Compound, Space group, Functional, Lowest plasmon energy [eV]
Y2Pt3ZnGe4, No. 115, ML-r²SCAN, 16.3
NbGeAs, No. 62, ML-r²SCAN, 20.1
Sr10Ca15Y3V2Zn10, No. 71, ML-r²SCAN, 9.4
Y2InAl, No. 166, ML-r²SCAN, 12.8